## LaMg3Bi3 in R-3, No. 148, Mg_La center
ML-r2SCAN+rVV10 with HSE06 band edges results
remark: further charges may be stable
(-/0) acceptor level above the valence band: 0.0 eV

## Ag2CdO4 in I4_1/a, No. 88, N_O center
ML-hybrid DFT (HSE06) results
remark: further charges may be stable
(-/0) acceptor level above the valence band: 2.1 eV

## HAsTeO5 in P2_1/c, No. 14, Vac_As center
ML-hybrid DFT (HSE06) results
remark: further charges may be stable
(-/0) acceptor level above the valence band: 2.0 eV

## La2Zr2O7 in C2/m, No. 12, Zn_Zr center
ML-r2SCAN with HSE06 band edges results
remark: further charges may be stable
(-/0) acceptor level above the valence band: 1.6 eV

## Ca5Si2N6 in C2/m, No. 12, Li_Ca center
ML-hybrid DFT (HSE06) results
remark: further charges may be stable
(-/0) acceptor level above the valence band: 0.4 eV

## ordered InAs0.5P0.5 in I-42d, No. 122, Cr_In center
ML-r2SCAN+rVV10 with HSE06 band edges results
remark: further charges may be stable
(-/0) acceptor level above the valence band: 0.8 eV

## MgZnTeSe in R3m, No. 160, Li_Mg center
ML-hybrid DFT (HSE06) results
remark: further charges may be stable
(-/0) acceptor level above the valence band: 0.1 eV

## Sr3B2S6 in C2/c, Si on B's site
ML-r2SCAN with HSE06 band edges results
remark: further charges may be stable
(-/0) acceptor level above the valence band: 2.2 eV

## In2Se2S in R3m, No. 160, Vac_Se center
ML-r2SCAN with HSE06 band edges results
remark: further charges may be stable
(-/0) acceptor level above the valence band: 1.5 eV

## Mg2TeSe in Cm, N on Se's site
ML-hybrid DFT (HSE06) results
remark: further charges may be stable
(-/0) acceptor level above the valence band: 0.4 eV

## La4Si2O7S3 in I41/amd, Mg on La's site
ML-r2SCAN with HSE06 band edges results
remark: further charges may be stable
(-/0) acceptor level above the valence band: 0.8 eV

## CuGaSeTe in I2_12_12_1, No. 24, Vac_Ga center
ML-r2SCAN with HSE06 band edges results
remark: further charges may be stable
(-/0) acceptor level above the valence band: 0.0 eV

## Na2CeGeTe4 in P2/m, Al on Ge's site
ML-DD-RSH-CAM results
remark: further charges may be stable
(-/0) acceptor level above the valence band: 1.0 eV

## Ca2V2O7 in C2/m, No. 12, Si_V center
ML-r2SCAN with HSE06 band edges results
remark: further charges may be stable
(-/0) acceptor level above the valence band: 1.6 eV

## BeCl2 in Ibam, Se on Cl's site
ML-hybrid DFT (HSE06) results
remark: further charges may be stable
(-/0) acceptor level above the valence band: 3.8 eV

## Y3Sc3Mo2O12 in P4_1, No. 76, O_i center
ML-r2SCAN with HSE06 band edges results
remark: further charges may be stable
(-/0) acceptor level above the valence band: 1.2 eV

## RuSn2H6 in Fm-3m, No. 225, Vac_Sn center
ML-r2SCAN+rVV10 with HSE06 band edges results
remark: further charges may be stable
(-/0) acceptor level above the valence band: 0.4 eV

## Ag2SnF6 in P-31m, In on Sn's site
ML-r2SCAN+rVV10 with HSE06 band edges results
remark: further charges may be stable
(-/0) acceptor level above the valence band: 1.7 eV

## Mg2Ti3O8 in P6_3mc, No. 186, Fe_Ti center
ML-r2SCAN with HSE06 band edges results
remark: further charges may be stable
(-/0) acceptor level above the valence band: 2.1 eV

## SnO2 in P3_221, No. 154, Al_Sn center
ML-hybrid DFT (HSE06) results
remark: further charges may be stable
(-/0) acceptor level above the valence band: 1.3 eV

## MgS in Pnnm, No. 58, Vac_S center
ML-r2SCAN with HSE06 band edges results
remark: further charges may be stable
(-/0) acceptor level above the valence band: 4.4 eV

## SnS in Pnma, N on S's site
ML-r2SCAN+rVV10 with HSE06 band edges results
remark: further charges may be stable
(-/0) acceptor level above the valence band: 0.0 eV

## SmCuS2 in P2_1/c, No. 14, Vac_S center
ML-hybrid DFT (HSE06) results
remark: further charges may be stable; 4f levels left out
(-/0) acceptor level above the valence band: 2.0 eV